Estimates, from a fitted model

For each compound: ML-estimated melting point [K]; ML-estimated shear modulus G [GPa]; ML-estimated enthalpy of formation [eV per atom]
BaFeMgN2 = 1500 42.3 -0.71
SbF<sub>5</sub> = 370 14.5 -2.26
Pr<sub>3</sub>Rb<sub>9</sub>HBr<sub>19</sub> = 850 6.6 -2.03
GeLi2MgS4 = 1200 18.4 -1.22
Lu<sub>2</sub>Hf = 1900 32.6 -0.09
Li<sub>2</sub>KSb = 1100 15.7 -0.64
MnTeMoO6 = 1000 28.4 -1.75
ZnRb<sub>2</sub>I<sub>4</sub> [No. 62] = 700 5.01 -1.34
CaCdSi<sub>2</sub>O<sub>6</sub> [No. 15] = 1700 58 -2.93
Co<sub>1.68</sub>Al<sub>1.32</sub>Cl<sub>4</sub> = 680 11.0 -1.32
PCl<sub>5</sub> = 250 4.45 -0.75
LaIr4Sb12 = 1500 56 -0.47
GaCu2TeO2 = 1100 24.5 -0.96
BC = 2100 205 -0.05
ZnMgCl<sub>4</sub> = 680 10.5 -1.82
Y<sub>4</sub>O<sub>3</sub> = 2200 66 -2.71